Estimates for ideal, clean interfaces

Calculations on cubic PrB6(111)/orthorhombic Pd3Te2(021) with estimated r2SCAN+rVV10 yield a work of interfacial separation of 1.69 J/m².